Q: What does ML-DFT (r2SCAN) give for AlInMgAs$_2$Se (space group Cm) (temperature: 300)?
A: The isotope-pure κ$_{ph}$ at T = 300 K, averaged over directions (BTE, r2SCAN) is 12.8 W/(m K).

Task: estimate the ML-r2SCAN+rVV10 result for potassium rubidium dysprosium chloride (K2RbDy4Cl19) (space group P2_1/c).
Answer: G 8.0 GPa

Task: estimate the ML model of the study of adsorption in HSE06+D4 (starting from r2SCAN's structures) result for the (010) surface of MoAlSc (space group Fdd2).
Answer: ΔE$_{ads}$ of N (HSE06-D4) -2.49 eV

Q: What does ML-hybrid DFT (HSE06) give for TiAg$_2$K$_2$Se$_4$ (space group R$\bar{3}$c)?
A: The estimated electronic band gap is 2.11 eV.

Q: What does ML-DFT (r2SCAN) give for PdSr$_6$La$_2$ (space group Pm)?
A: The estimated electronic band gap is 0.00 eV.

Task: estimate the ML-r2SCAN+rVV10 result for the (010) surface of Ba4TiAu4 (space group P-1).
Answer: work function φ 2.36 eV

Task: estimate the ML-r2SCAN+D3 result for glassy Ge$_{13}$In$_{22}$Te$_{65}$ (remark: a learned potential made the glass).
Answer: energy of formation (E$_{form}$) -0.16 eV atom⁻¹

Q: What does ML-DFT (r2SCAN) give for a (121) slab of Y$_4$Be$_3$O$_9$ (space group P$\bar{1}$)?
A: The ionization potential is 5.89 eV.

Task: estimate the ML-DFT (r2SCAN) result for Ti$_3$Mg$_2$Si$_2$Se$_{11}$ (space group C2/m).
Answer: r2SCAN high-frequency relative permittivity 8.7

Q: What does ML-DFT (r2SCAN) give for a-HfSiO$_4$ with a crystalline Ta$_3$Co overlayer (remark: a learned potential made the glass)?
A: The unrelaxed W$_{sep}$ is 2.50 J m-2.

Q: What does ML-DFT (r2SCAN) give for amorphous Sb43Zn37W20 oxide (remark: a learned potential made the glass)?
A: The static k value is 14.3.

Q: What does ML-hybrid DFT (HSE06) give for a gold substitutional on sulfur (Au$_\text{S}$) in Li$_4$P$_2$S$_6$ (space group P$\bar{3}$m1) (remark: further charges may be stable)?
A: The (1+/0) defect level above the top of the valence band is 1.52 eV.

Task: estimate the ML model of a dielectric-dependent hybrid+SOC result for Ca$_x$Pb$_{1-x}$GeO$_3$ (x = 0.5)/YScO$_3$, strained to Ba$_{0.5}$Ca$_{0.5}$Hf$_{0.25}$Sn$_{0.75}$O$_3$ (001) (remark: this method failed a lab check).
Answer: electron barrier from Ca$_{0.5}$Pb$_{0.5}$GeO$_3$ into YScO$_3$ 3.95 eV

Task: estimate the ML-r2SCAN+rVV10 result for glassy Ge$_{24}$Se$_{39}$Si$_{37}$ (remark: a learned potential made the glass).
Answer: dens. 3.83 g/cm3

Task: estimate the ML-HSE06+D3 result for KLiBe2H4NF7 (space group Pnma).
Answer: estimated electronic band gap 9.63 eV

Task: estimate the ML-DFT (r2SCAN) result for melt-quenched amorphous Ba$_{29}$In$_{71}$ (remark: a learned potential made the glass).
Answer: dens. 5.67 g/cm3

Task: estimate the ML-HSE06+SOC result for InAs$_{1-x}$P$_x$ (x = 0.625)/InAs$_{1-x}$Sb$_x$ (x = 0.125), strained to InAs$_{0.25}$P$_{0.75}$ (110) (remark: this method failed a lab check).
Answer: electron barrier from InAs$_{0.375}$P$_{0.625}$ into InAs$_{0.875}$Sb$_{0.125}$ -0.22 eV

Q: What does ML-DFT (r2SCAN) give for a-Al$_2$O$_3$ with a crystalline Ni$_3$Al overlayer (remark: a learned potential made the glass; this method failed a lab check)?
A: The effective work function is 4.62 eV.

Q: What does ML-HSE06+SOC give for ZnO/Al$_x$Ga$_{1-x}$N (x = 0.25), strained to ZnO (0001) (remark: this method failed a lab check)?
A: The electron barrier from ZnO into Al$_{0.25}$Ga$_{0.75}$N is 0.59 eV.

Q: What does ML-DFT (r2SCAN) give for GaAu$_3$In$_2$ (space group Pmm2)?
A: The B$_0$ is 84 GPa.

Task: estimate the ML-DFT (r2SCAN) result for barium thorium telluride (Ba2ThTe4) (space group Cmmm).
Answer: formation enthalpy -1.77 eV atom⁻¹

Q: What does ML-r2SCAN+rVV10 give for Ga2Ge3S8 (space group Amm2)?
A: The B$_0$ is 25.8 GPa.

Q: What does ML-DFT (r2SCAN) give for the (110) surface of RuOs2O6 (space group Pbcn)?
A: The work function φ is 5.36 eV.

Task: estimate the ML-r2SCAN, quasi-harmonic to first order result for CsY4Ni3C9 (space group Pmn21).
Answer: α$_V$/3 at 300 K (r2SCAN) 9.0 ppm/°C

Q: What does ML-r2SCAN+rVV10 give for RuAl(110) on K-ended KMgF3(001) (cubic perovskite structure) (remark: this method failed a lab check)?
A: The W$_{sep}$ is 0.31 J m-2.

Task: estimate the ML-DFT (r2SCAN) result for a (01$\bar{1}$1) slab of BeCO$_3$ (space group P3$_1$21).
Answer: ionization potential 7.67 eV

Task: estimate the ML-RPBE result for a (20$\bar{2}$3) slab of TaGaNb$_2$ (space group P6$_3$/mmc).
Answer: energy of nitrogen adsorption with the revised Perdew–Burke–Ernzerhof (RPBE) functional -2.16 eV

Q: What does ML-r2SCAN+rVV10 give for glassy WKO$_x$N$_y$ (W:K = 74:26, O:N = 60:40) (remark: a learned potential made the glass)?
A: The formation energy relative to the pure elements is -1.66 eV atom⁻¹.

Q: What does ML-r2SCAN with HSE06's shift give for glassy Ga$_{0.4}$In$_{0.34}$Mg$_{0.26}$O$_{1.37}$ (remark: a learned potential made the glass; this method failed a lab check)?
A: The estimated optical band gap E$_g$ from the Tauc plot is 2.81 eV.

Q: What does an ML model of the study of a defect (r2SCAN+rVV10, against HSE06's band edges) give for an interstitial manganese atom (Mn$_\text{i}$) in DyLiTe$_2$ (space group R$\bar{3}$m) (remark: further charges may be stable)?
A: The defect formation energy E$_f$ (E$_F$ at midgap, most favorable chemical potentials) is 0.56 eV.

Task: estimate the ML-DFT (r2SCAN) result for Cr$_2$EuNdK$_2$O$_{10}$ (space group R3m).
Answer: electron effective mass 24.6 m_0

Q: What does ML-r2SCAN+rVV10 give for a (010) slab of Al$_2$ZnPd$_5$ (space group Pbam)?
A: The work function φ is 4.46 eV.